{"formula": "O19Sr7W4", "sg": "#12", "case": "vanadium atom occupying a tungsten lattice site", "xc": "an ML model of the study of a defect (r2SCAN, against HSE06's band edges)", "remark": "further charges may be stable", "defect's formation energy in mid-gap, under the growth that favours it [eV]": 0.84}
{"formula": "Li3TaO4", "sg": "C2/c", "case": "Bi on O's site, in the growth that favours it most", "xc": "ML-r2SCAN with HSE06 band edges", "remark": "further charges may be stable", "formation energy with Fermi level in mid gap [eV]": 3.32}
{"formula": "Fe4Mn9O24", "sg": "#8", "case": "magnesium atom occupying a manganese lattice site, Δμ at the growth limit of lowest defect ΔH_f", "xc": "ML-r2SCAN with HSE06 band edges", "remark": "further charges may be stable", "formation energy with Fermi level in mid gap [eV]": 2.10}
{"formula": "Al6Ge5", "sg": "#167", "case": "hydrogen interstitial, Δμ at the growth limit of lowest defect ΔH_f", "xc": "ML-r2SCAN with HSE06 band edges", "remark": "further charges may be stable", "formation energy with Fermi level in mid gap [eV]": 1.41}
{"formula": "Cd2NNbO5Zr", "sg": "#1", "case": "nitrogen vacancy", "xc": "an ML model of the study of a defect (r2SCAN, against HSE06's band edges)", "remark": "further charges may be stable", "defect's formation energy in mid-gap, under the growth that favours it [eV]": 0.73}
{"formula": "Ga4Sb2SnTe", "sg": "#121", "case": "lithium interstitial", "xc": "an ML model of the study of a defect (r2SCAN+rVV10, against HSE06's band edges)", "remark": "further charges may be stable", "defect's formation energy in mid-gap, under the growth that favours it [eV]": 0.61}
{"formula": "AgAsNa2O4", "sg": "#31", "case": "sodium vacancy, Δμ at the growth limit of lowest defect ΔH_f", "xc": "ML-r2SCAN with HSE06 band edges", "remark": "further charges may be stable", "formation energy with Fermi level in mid gap [eV]": 0.71}
{"formula": "Ba3Ca6O8Se16V6", "sg": "#2", "case": "oxygen vacancy", "xc": "an ML model of the study of a defect (r2SCAN, against HSE06's band edges)", "remark": "further charges may be stable", "defect's formation energy in mid-gap, under the growth that favours it [eV]": 1.46}
{"formula": "actinium(III) chloride (AcCl3)", "sg": "#176", "case": "strontium atom occupying an actinium lattice site, Δμ at the growth limit of lowest defect ΔH_f", "xc": "ML-r2SCAN+rVV10 with HSE06 band edges", "remark": "further charges may be stable", "formation energy with Fermi level in mid gap [eV]": -0.20}
{"formula": "Zn2P2O7", "sg": "Cm", "case": "Al on Zn's site, in the growth that favours it most", "xc": "ML-r2SCAN with HSE06 band edges", "remark": "further charges may be stable", "formation energy with Fermi level in mid gap [eV]": 0.04}
{"formula": "In3SbS4", "sg": "Pmn21", "case": "interstitial Cl", "xc": "an ML model of the study of a defect (r2SCAN, against HSE06's band edges, with one trapped carrier's self-interaction removed)", "remark": "further charges may be stable", "defect's formation energy in mid-gap, under the growth that favours it [eV]": 0.91}
{"formula": "Sn3GeO8", "sg": "Immm", "case": "interstitial Li", "xc": "an ML model of the study of a defect (r2SCAN, against HSE06's band edges)", "remark": "further charges may be stable", "defect's formation energy in mid-gap, under the growth that favours it [eV]": -0.60}
{"formula": "Ca2TiPtSi2O10", "sg": "P-1", "case": "Mn on Pt's site, in the growth that favours it most", "xc": "ML-r2SCAN with HSE06 band edges", "remark": "further charges may be stable", "formation energy with Fermi level in mid gap [eV]": 0.09}
{"formula": "GdIn3O6", "sg": "Ibca", "case": "Mg on Gd's site", "xc": "an ML model of the study of a defect (r2SCAN, against HSE06's band edges)", "remark": "further charges may be stable", "defect's formation energy in mid-gap, under the growth that favours it [eV]": 1.59}
{"formula": "AgGeO5Sb", "sg": "#15", "case": "nickel atom occupying a germanium lattice site, Δμ at the growth limit of lowest defect ΔH_f", "xc": "ML-r2SCAN with HSE06 band edges", "remark": "further charges may be stable", "formation energy with Fermi level in mid gap [eV]": 1.88}
{"formula": "RbCu3Te2", "sg": "P-3m1", "case": "Mg on Cu's site", "xc": "an ML model of the study of a defect (r2SCAN, against HSE06's band edges)", "remark": "further charges may be stable", "defect's formation energy in mid-gap, under the growth that favours it [eV]": 1.71}
{"formula": "ordered Ga0.25Al0.75P", "sg": "#215", "case": "gallium vacancy, Δμ at the growth limit of lowest defect ΔH_f", "xc": "ML-r2SCAN+rVV10 with HSE06 band edges", "remark": "further charges may be stable", "formation energy with Fermi level in mid gap [eV]": 3.77}
{"formula": "LuO6Y3", "sg": "#36", "case": "interstitial oxygen, Δμ at the growth limit of lowest defect ΔH_f", "xc": "ML-r2SCAN with HSE06 band edges", "remark": "further charges may be stable", "formation energy with Fermi level in mid gap [eV]": 0.55}
{"formula": "Ag4CdS7Si2", "sg": "#9", "case": "lithium atom occupying a cadmium lattice site, Δμ at the growth limit of lowest defect ΔH_f", "xc": "ML-r2SCAN with HSE06 band edges", "remark": "further charges may be stable", "formation energy with Fermi level in mid gap [eV]": -0.41}
{"formula": "indium monophosphide (InP)", "sg": "#216", "case": "oxygen atom occupying a phosphorus lattice site, Δμ at the growth limit of lowest defect ΔH_f", "xc": "ML-r2SCAN+rVV10 with HSE06 band edges", "remark": "further charges may be stable", "formation energy with Fermi level in mid gap [eV]": 1.56}
{"formula": "Bi4KS8Sb3Te4", "sg": "#164", "case": "sulfur-on-tellurium antisite, Δμ at the growth limit of lowest defect ΔH_f", "xc": "ML-r2SCAN+rVV10 with HSE06 band edges", "remark": "further charges may be stable", "formation energy with Fermi level in mid gap [eV]": 0.05}
{"formula": "Be4KP3", "sg": "#63", "case": "interstitial potassium, Δμ at the growth limit of lowest defect ΔH_f", "xc": "ML-r2SCAN with HSE06 band edges", "remark": "further charges may be stable", "formation energy with Fermi level in mid gap [eV]": 3.48}
{"formula": "AlInSe3", "sg": "#9", "case": "aluminum vacancy, Δμ at the growth limit of lowest defect ΔH_f", "xc": "ML-r2SCAN+rVV10 with HSE06 band edges", "remark": "further charges may be stable", "formation energy with Fermi level in mid gap [eV]": 1.35}
{"formula": "Sb7Se17V4", "sg": "#1", "case": "boron interstitial", "xc": "an ML model of the study of a defect (r2SCAN, against HSE06's band edges)", "remark": "further charges may be stable", "defect's formation energy in mid-gap, under the growth that favours it [eV]": 1.52}